Values estimated by a neural network (not first-principles results):

MnCr4CoSe2S6 [C2/c], at 300 K / ML-r2SCAN meta-GGA / lattice thermal conductivity κ_l in the absence of isotopic disorder 3.2 W/mK
HfMnCo4Se2 [P4/mmm] / ML-r2SCAN meta-GGA / predicted energy gap 0.0 eV
O6Sr2TaY [I4/m] / ML-HSE06 hybrid DFT / predicted energy gap 5.4 eV
ordered In0.5Al0.5As [I-42d], vanadium dopant on an indium site, optimal growth conditions for forming the defect / ML-r²SCAN with HSE06 band edges (remark: further charges may be stable) / formation energy for E_F in the middle of the band gap 1.2 eV
34.1Al2O3–48.5SiO2–17.4Sc2O3 glass (mol%) / ML-r2SCAN meta-GGA (remark: a learned potential made the glass) / predicted gap with tail states 4.3 eV
78.6Ta2O5–21.4GeO2 glass (mol%) / ML-r²SCAN with HSE06's shift (remark: a learned potential made the glass; this method failed a lab check) / predicted band gap energy by the Tauc method 4.7 eV
Y2IrSi2 [C2/m] / ML-r2SCAN meta-GGA / shear modulus G 72 GPa
Pd on ZnO(0001) / ML-r2SCAN meta-GGA / interfacial energy σ 1.3 J/m2
H-doped Ti at 550 K / ML-r2SCAN meta-GGA / free energy change per solute atom on segregation from the bulk to grain boundaries 0.0 eV
As4BaCoMn4O19 [Pbcm] / ML-r²SCAN+U (remark: without LO-TO splitting) / ω_max(Γ) 916 1/cm
Rb3TlCe3S8 [R-3m] / ML-HSE06 hybrid DFT / predicted energy gap 0.7 eV
cubic InP (111)B covered by cubic Ar (111) / ML-r²SCAN+rVV10 (remark: this method failed a lab check) / work of separation W_sep 0.1 J/m2
CaMg3(P2O7)2 [P21/c] / ML-r²SCAN+U and HSE06 / ε(0) 7
81Al2O3–19La2O3 glass (mol%) / ML-r²SCAN+rVV10 (remark: a learned potential made the glass) / mass density (ρ) 3.9 g/cc
SrZr0.75Sn0.25O3/LaScO3, (001) orientation, at the in-plane lattice constant of BiScO3 / an ML model of a dielectric-dependent hybrid + spin-orbit coupling (remark: this method failed a lab check) / valence band offset (first layer relative to the second layer) -0.6 eV
SrNi2O3 [Cmc21], temperature: 300 / ML-r2SCAN meta-GGA / Tr(κ_L)/3 of the isotopically pure material at room temperature (BTE, r2SCAN functional) 3 W/mK
Zr6Zn6Ir2PtSe3 [P-62m] / ML-r2SCAN meta-GGA / shear modulus G 49 GPa
Ag2I4Mg [Cmmm], (100) face / ML-r²SCAN+rVV10 / ionization potential 6.0 eV
Hf3Si [P42/n], (110) face / ML-r2SCAN meta-GGA / surface energy γ 2.0 J/m2
InP/In0.5Al0.5As0.125P0.875, (001) orientation, at the in-plane lattice constant of GaSb / ML-HSE06 + spin-orbit coupling (remark: this method failed a lab check) / conduction band offset (second layer relative to the first layer) 0.4 eV
InNbO8Pu2 [Pca21] / ML-r2SCAN meta-GGA / valence-band hole effective mass 8 m_e
O5Si2Ti [Pna21], T = 300 K / ML-r²SCAN+U / lattice thermal conductivity κ_l in the absence of isotopic disorder 8 W/mK
amorphous As26S49Te25 / ML-r²SCAN+rVV10 (remark: a learned potential made the glass) / Young's modulus E 16 GPa
BSc3Se6 [P-3] / ML-HSE06 hybrid DFT / predicted energy gap 1.6 eV